Properties predicted by machine learning for real and hypothetical materials

[ML-r2SCAN+rVV10] a-Zr24.1W8B4.4O32.4N31.1 (remark: a learned potential made the glass): density = 6.00 g/cm³
[ML-r2SCAN meta-GGA] amorphous hafnium-silicon (36 at.% Hf and 64 at.% Si) (remark: a learned potential made the glass): density = 8.57 g/cm³
[ML-r2SCAN meta-GGA] amorphous Fe57Zr25P18 (remark: a learned potential made the glass): density = 6.88 g/cm³
[ML-r2SCAN+rVV10] a-Sr37Zr8.7O54.3 (remark: a learned potential made the glass): density = 4.57 g/cm³
[ML-r2SCAN+rVV10] bismuth-indium amorphous alloy (79 at.% Bi and 21 at.% In) (remark: a learned potential made the glass): density = 7.67 g/cm³
[ML-r2SCAN+rVV10] a-Sn13.4Ga11.6In6.7Al5.6O62.7 (remark: a learned potential made the glass): density = 5.89 g/cm³
[ML-r2SCAN+rVV10] amorphous Y81Zr19 oxynitride with 88% N (remark: a learned potential made the glass): density = 5.17 g/cm³
[ML-r2SCAN+rVV10] amorphous Te71B22Lu7 oxide (remark: a learned potential made the glass): density = 5.31 g/cm³